Estimated by a model fitted to DFT

Crystal, Space group, Case, Functional, Remark, Result
diamond, -, 1NN complex of substitutional Fe on the C site with an interstitial Ni atom, ML-predicted HSE06, -, binding energy (positive if they attract) (between neutral defects) 2.11 eV
3C-SiC, -, 1NN complex of the Zr_Si substitutional defect with the Cl_C substitutional defect, surrogate HSE06, -, binding energy in the neutral charge state 0.77 eV
β-Si3N4, -, tellurium substituting for nitrogen next to a missing nitrogen atom, ML-HSE06, -, fixed-charge binding energy (q = +1) 1.36 eV
zinc-blende InP, -, O_P-Ni_i complex, ML-estimated HSE06, -, binding energy with pair and constituents neutral 0.44 eV
monoclinic HfO2, P21/c, La on Hf's site next to interstitial O, ML-predicted HSE06, shallow levels aren't counted, transition level above valence band (-1/-3) 2.69 eV
β-Ga2O3, -, Sn on the Ga sublattice and a single Re atom replacing Ga side by side, ML-HSE06, -, binding energy (positive if they attract) (Re_Ga(0) + Sn_Ga(+1) → Re_Ga–Sn_Ga(+1)) -0.01 eV
rutile TiO2, P42/mnm, La atom occupying a Ti site next to a Mg atom occupying a Ti site, surrogate HSE06, -, complex binding energy for total charge -1 0.59 eV
zinc-blende ZnSe, -, single Cl atom replacing Se next to Ta substituting for Zn, estimated HSE06, shallow levels aren't counted, transition level above valence band (+2/+1) 1.64 eV
CaF2, Fm-3m, "interstitially diffusing Sn carrying total charge 0, fluorite-type", ML-estimated r2SCAN, -, energy barrier for diffusion (excluding formation) 0.87 eV
c-Si, -, vacancy of Si next to interstitial Cr, surrogate HSE06, -, binding energy (positive if they attract) (v_Si(-2) + Cr_i(+1) → v_Si–Cr_i(-1)) 2.68 eV
TiN, Fm-3m, "Y migration by the vacancy mechanism, rock-salt, on Ti's site, paired with a vacancy of Ti", ML-estimated r2SCAN, -, migration barrier 4.1 eV
wurtzite AlN, -, Ba atom occupying an Al site paired with a Te atom occupying a N site, estimated HSE06, -, binding energy (positive if they attract) (Ba_Al(+1) + Te_N(+2) → Ba_Al–Te_N(+3)) 1.81 eV